Ca2PtP2 (#12) by ML-r²SCAN => formation energy -1.21 eV/atom
ordered Mg0.125Zn0.875MnO3 (#29) by ML-r²SCAN => static dielectric constant 16.7
non-crystalline B0.45Ge0.36Si0.15Hf0.04O1.77 by ML-r²SCAN+rVV10 (remark: a learned potential made the glass) => Young's modulus 39.3 GPa
K3SbSe3S (#161) by ML-r²SCAN and r²SCAN+rVV10 => electronic permittivity 4.21
tetragonal ZrO2(100) with a TaN(11-20) (P-62m) overlayer, fit 4 by ML-r²SCAN+rVV10 with HSE06 band edges (remark: this method failed a lab check) => electron barrier 2.90 eV
TaS2/ML WSi2N4 junction by ML-r²SCAN+rVV10 with HSE06 band edges (remark: this method failed a lab check) => electron barrier 2.40 eV
FeTi4N6 (Cmcm) by ML-r²SCAN => bulk modulus 253 GPa
ordered Sr0.5Ca1.5Ge (#26), Li_Sr defect by ML-DD-RSH-CAM (remark: further charges may be stable) => transition level above valence band (0/-1) 0.00 eV
Pb(110)/ML MoSe2 junction by ML-r²SCAN+rVV10 with HSE06 band edges (remark: this method failed a lab check) => electron barrier 0.45 eV
nickel tungsten oxide (#63) by ML-r²SCAN+U+rVV10 => predicted band gap 3.88 eV
Cr2O3(0001)/SrMoO4(001) heterojunction by ML-r²SCAN+rVV10 with HSE06 band edges => valence offset (film less substrate) 2.11 eV
BaMg6Si2 (20-1) surface (#12) by ML-r²SCAN => adsorption energy of OH by r2SCAN -2.07 eV
CaAu11Bi (R-3c) by ML-r²SCAN => formation energy -0.15 eV/atom
Rb2VCuF7 (I41cd) by ML-HSE => predicted band gap 2.86 eV
scandium orthotantalate (#13), Co_Ta defect by an ML model of the study of a defect (r²SCAN, against HSE06's band edges) (remark: further charges may be stable) => defect's formation energy in mid-gap, under the growth that favours it 1.25 eV
a-Sn0.86Ge0.14 by ML-r²SCAN+rVV10 (remark: a learned potential made the glass) => Young's modulus 47.9 GPa
amorphous Al48Li23P16Si13 oxide by ML-r²SCAN (remark: a learned potential made the glass) => static dielectric constant 6.46
Pd(111) on Sc2O3(110) (bixbyite structure) by ML-r²SCAN+rVV10 with HSE06 band edges => electron barrier 2.98 eV
Cu3AuF8 (#2) by ML-HSE => predicted band gap 3.09 eV
β-Al0.5In0.25Ga1.25O3/β-Al1.25Ga0.75O3 on β-Ga2O3(−201) by an ML model of a dielectric-dependent hybrid with spin–orbit coupling (remark: this method failed a lab check) => electron barrier from the first layer into the second 0.74 eV
Bi7AlV24O72 (021) surface (#5) by ML-r²SCAN => ionization potential 7.75 eV
Ba5Y4Er6S20 (P21) by ML-r²SCAN => hole mass 1.25 m_e
Ba3CrIr2O9 (11-20) surface (#194) by ML-r²SCAN => surface energy 1.16 J/m2
ordered AgIn0.5Ga0.5Te2 (#82), Ge_In defect by ML-HSE (remark: further charges may be stable) => transition level above valence band (0/-1) 1.02 eV
RaBiO2Br (Cmcm), O on Br's site by ML-HSE (remark: further charges may be stable) => transition level above valence band (0/-1) 1.77 eV
FeAg6Sn3Sb4Pd18 (01-15) surface (#160) by ML-GGA-PBEsol => work function 4.65 eV
BaPd2Zn9 (#141), pair of Zn_Pd and Pd_Zn antisite defects, charge: 0 by ML-r²SCAN => energy to exchange two nearby atoms 0.33 eV
non-crystalline Pb0.72Sn0.17Si0.11O1.28 by ML-r²SCAN+rVV10 (remark: a learned potential made the glass) => formation energy -1.63 eV/atom
TlCa5F11 (#12), fluorine vacancy hopping, ion charge: -1, path: the easiest by ML-HSE06 on a learned potential's paths => migration barrier 0.41 eV
Mg5Ga5Co9Ag5 (20-1) surface (#12) by ML-GGA-PBEsol => work function 4.13 eV
NiSc2O4 (Fd-3m) by ML-r²SCAN+U => formation energy -3.06 eV/atom
LaSc2GaO6 (#218), V_Ga[0] defect, Ga-rich limit by ML-r²SCAN => formation energy 8.37 eV